Surrogate-model predictions

Task: estimate the estimated r2SCAN result for the Se_F-V_F pair carrying total charge -2 in fluorite CaF2.
Answer: migration barrier 3.07 eV

Q: What does ML-HSE06 give for a complex of tellurium replacing a silicon atom and a lithium atom at an interstitial site in 4H-SiC (remark: shallow levels aren't counted)?
A: The (0/-1) level measured from the valence band maximum is 3.05 eV.

Task: estimate the ML-predicted HSE06 result for a complex of a niobium atom occupying a hafnium site and a copper atom at an interstitial site in monoclinic HfO2.
Answer: pair binding energy (Nb_Hf(+1) + Cu_i(+2) → Nb_Hf–Cu_i(+3)) -0.32 eV

Q: What does ML-DFT-HSE06 give for vanadium at an interstitial site adjacent to Ga-site Be in wurtzite GaN [P6_3mc, no. 186] (remark: shallow levels aren't counted)?
A: The (1+/0) level's depth below the conduction band minimum is 0.59 eV.

Q: What does ML-estimated HSE06 give for Ga substituting for Ge next to an extra, interstitial Cl atom in germanium?
A: The binding energy (attraction positive) for Ga_Ge(-1) + Cl_i(+1) → Ga_Ge–Cl_i(0) is 0.68 eV.

Task: estimate the ML-predicted HSE06 result for one In atom in place of a host Si atom next to the Ag_Si substitutional defect in silicon.
Answer: binding energy (positive if they attract) (Ag_Si(+1) + In_Si(-1) → Ag_Si–In_Si(0)) 1.37 eV

Task: estimate the estimated HSE06 result for C on Al's site next to In on Al's site in α-Al2O3 (remark: shallow levels aren't counted).
Answer: energy of the 0/-1 transition below the conduction band bottom 3.18 eV

Task: estimate the surrogate HSE06 result for cadmium replacing an yttrium atom next to substitutional nitrogen on the oxygen sublattice in cubic Y2O3 [Ia-3].
Answer: E_B (neutral) 1.65 eV

Q: What does ML-HSE06 give for N migration by the interstitial mechanism in LaAlO3 [R-3c] (rhombohedral, charge +1)?
A: The activation energy for migration is 2.04 eV.

Task: estimate the surrogate HSE06 result for Sb on Ga's site next to Si on Ga's site in zinc-blende GaAs.
Answer: binding energy in the neutral charge state -0.26 eV

Q: What does ML-predicted HSE06 give for one Si atom in place of a host N atom directly beside Fe at a site normally held by Si in β-Si3N4 [P63/m] (remark: shallow levels aren't counted)?
A: The 0/-1 ionization level above the VBM is 3.06 eV.

Task: estimate the estimated HSE06 result for La substituting for Zn with a vacant Se site as its nearest neighbour in zinc-blende ZnSe (remark: shallow levels aren't counted).
Answer: ε(+3/+1) above the valence band maximum 0.86 eV

Task: estimate the ML-HSE06 result for a single C atom replacing Si and Cd at a site normally held by Si side by side in zinc-blende SiGe [F-43m] (an ordered alloy).
Answer: binding energy with the Fermi level at the valence band's top 0.36 eV

Q: What does estimated HSE06 give for Be on Si's site next to interstitial Li in alpha-quartz SiO2?
A: The binding energy in the neutral charge state is 7.25 eV.